Note: every value here is a machine-learned estimate of the named method's result; none was calculated or measured. Some random noise has been added.

ML-predicted r2SCAN best-site segregation energy (interface minus semiconductor interior) for an interstitial hydrogen atom at the interface of Au<sub>3</sub>Zn on Si(111) (remark: an idealized interface): -1.36 eV.
For chromium at an interstitial site at the interface between ZrGe<sub>2</sub> (C49) and Si(100) (remark: an idealized interface), the dopant segregation energy expected from ML-predicted r2SCAN is about -1.5 eV.
System: an interstitial vanadium atom where Yb meets SiGe(110) (remark: an idealized interface); functional: ML-predicted r2SCAN; segregation energy per dopant atom: -1.94 eV.
When phosphorus on a host lattice site at the junction of Hf<sub>5</sub>Si<sub>3</sub> and Si(111) (remark: an idealized interface) is treated with ML-predicted r2SCAN, the interface segregation energy (referenced to the dopant inside the semiconductor, negative if the best interface site attracts it) is -1.5 eV.
In this work, the energy of segregation (dopant at the optimal interface site minus dopant in the semiconductor) for a single fluorine interstitial in the interfacial region of ZrGe<sub>2</sub>/Ge(100) (remark: an idealized interface) at the ML-predicted r2SCAN level is about -1.7 eV.
Result for Ti<sub>3</sub>Cu<sub>4</sub> on Ge(100) with interstitial molybdenum at the interface (remark: an idealized interface), ML-predicted r2SCAN level, segregation energy (minimum dopant energy over interface sites minus its energy within the semiconductor): about -2.77 eV.
For the segregation energy (best interface site versus semiconductor bulk, negative values favour pile-up) for interstitial carbon placed at the a-Zr<sub>0.7</sub>La<sub>0.3</sub>O<sub>1.85</sub>-on-Si(100) interface (remark: an idealized interface; a learned potential made the glass), the ML-predicted r2SCAN value is -0.72 eV.
Next is an interface between Ti<sub>3</sub>Au and Si(100) containing gallium substituting for Si (remark: an idealized interface), where ML-predicted r2SCAN puts the bulk-to-interface segregation energy at -1.0 eV.
The predicted segregation energy (final minus initial energy as the dopant leaves the semiconductor interior for the best interface site) for the Ba (bcc)/Si(100) interface with one nitrogen atom in an interstitial position (remark: an idealized interface), using ML-predicted r2SCAN, is -2.4 eV.
The ML-predicted r2SCAN prediction for the bulk-to-interface segregation energy of Na on Ge(111) with the Sc_i defect at the interface (remark: an idealized interface) is -1.6 eV.
Applied to interstitial zirconium where Er<sub>5</sub>Si<sub>3</sub> meets Si(111) (remark: an idealized interface), ML-predicted r2SCAN gives the segregation energy (dopant energy at the best interface site minus that inside the semiconductor) as -2.5 eV.
When a single zirconium interstitial located at the Ge(111)/Na boundary (remark: an idealized interface) is treated with ML-predicted r2SCAN, the minimum segregation energy (interface minus semiconductor interior, at the most favourable site) is -1.5 eV.
